These calculated values have been blurred a little, so none is exact.

With exchange and correlation described by approximate r2SCAN+rVV10 with HSE06 band edges, the n-type Schottky barrier height for aluminum(001)/Mg-ended potassium magnesium fluoride (001) is 3.7 eV.
Within approximate r2SCAN, the ΔE relative to the closest pair (lowest found, q = -4, d = 4.54 Å) for calcium substituting for hafnium neighboring magnesium substituting for hafnium in baddeleyite-type HfO2 (remark: Ca_Hf–Mg_Hf(-4) may not be converged) comes to about -0.32 eV.
For the 3D migration barrier for interstitial magnesium diffusion in garnet Al5Y3O12 (q=+2), the approximate HSE06 value is about 0.99 eV.
As for the cadmium telluride (110) (F-43m)/zinc aluminate (110) (Fd-3m) heterojunction, the band offset CBM(film) − CBM(substrate) with approximate r2SCAN+rVV10 with HSE06 band edges comes out at about -2.14 eV.
